Rough figures, taken from calculations and perturbed at random.

For the complex formed by a Sn substitutional and an interstitial Cl atom in diamond cubic Si (Fd-3m), approximate HSE06 gives the binding energy of the complex (energy released on pairing) for neutral pair from neutral constituents as -0.19 eV.
According to approximate r2SCAN, the highest saddle-point energy for solute jumps for La-vacancy-assisted migration of La-site Y in La2O3 (P-3m1, hexagonal, charge state -3) equals about 2.0 eV.
For reference, the approximate r2SCAN partitioning energy (bulk In0.5Al0.5P minus bulk In0.5Ga0.5P) for Si in place of Al, Ga or In at the interface of In0.5Al0.5P on In0.5Ga0.5P(001) (1.55×10¹⁴ per cm²) is about 0.15 eV.
Question: For the complex formed by O-site F and a missing Hf atom in HfZrO4 (Pc, compositionally ordered alloy) (remark: F_O–v_Hf can rearrange into a lower defect; v_Hf can rearrange into a lower defect), what is the binding energy of the complex (energy released on pairing) for E_F = E_v + E_g/2 in approximate HSE06? Answer: about 1.5 eV.
The electron injection barrier that approximate r2SCAN with HSE06 band edges assigns to V2Ga5 on InAlAs2(110) (remark: this method failed its lab check) is about 0.66 eV.
The predicted conduction band offset E_c(second layer) − E_c(first layer) for the In0.5625Ga0.4375As/In0.1875Al0.8125As0.75Sb0.25 heterojunction, (001) orientation, at the in-plane lattice constant of In0.5Ga0.5As, using approximate HSE06+SOC, is about 1.10 eV.
We report the approximate HSE06 binding energy of the complex (energy released on pairing) for neutral pair from neutral constituents for the complex formed by an interstitial N atom and an interstitial O atom in diamond cubic Si as 1.51 eV.
Turning to selenium occupying Ge or Si lattice sites at the interface of Si0.5Ge0.5 on (001)-oriented silicon (1.69×10¹⁴ cm⁻²) (remark: the alloy is an ordered stand-in), the approximate HSE06 site energy inside Si0.5Ge0.5 with respect to that inside Si amounts to about 0.0 eV.
For O-vacancy-assisted migration of O-site N in HfO2 (P21/c, monoclinic, charge state -1), approximate r2SCAN gives the migration barrier E_m in the [0 1 0] direction as about 3.1 eV.
Turning to interstitial W diffusion in SiGe (F-43m, ordered zinc-blende, charge state 0) (remark: At the highest saddle the closed shell isn't the lowest electronic state; If the spin changes on the way, to 2 unpaired electrons, the barrier in r2SCAN could be as low as 2.16 eV; If the spin changes on the way, to 2 unpaired electrons, the barrier in HSE06 could be as low as 2.18 eV; If the spin changes on the way, to 4 unpaired electrons, the barrier in r2SCAN in the smaller cell could be as low as 2.20 eV), the approximate r2SCAN migration barrier for 3D percolation amounts to 2.34 eV.
Property: binding energy of the complex (energy released on pairing) for (Be_C–H_i)^{-1} from Be_C^{-1} + H_i^{0}; system: the complex formed by a Be substitutional and an interstitial H atom in C (Fd-3m); approximate r2SCAN value: about 4.5 eV.
For interstitial Au diffusion in HfSiO4 (I41/amd, zircon-type, charge state -1), the approximate HSE06 migration barrier E_m in the [0 0 1] direction is about 0.26 eV.
The approximate HSE06 prediction for the highest saddle-point energy for solute jumps of Ta migration by the vacancy mechanism in SnO2 (P42/mnm, rutile, on Sn's site, paired with a vacancy of Sn, charge -3) is about 3.1 eV.
Approximate r2SCAN+rVV10 with HSE06 band edges predicts the hole injection barrier for the WSi2 (110)–1L-SnS interface (remark: this method failed a lab check: a barrier's change between two contacts, against spectra) to be about 1.58 eV.
Based on approximate r2SCAN, the segregation free energy at grain boundaries (ΔF_seg) for tungsten containing dissolved bromine at 900 kelvin is estimated at about -1.8 eV.
